compound & symmetry & system & method & remark & E$_{form}$ (mid-gap Fermi level, growth conditions favoring the defect) [eV] \\
\hline
Al$_{2}$SnTe & I$\bar{4}$2d, #122 & Zn$_{Al}$ & an ML model of the study of a defect (r²SCAN, against HSE06's band edges) & further charges may be stable & 0.36 \\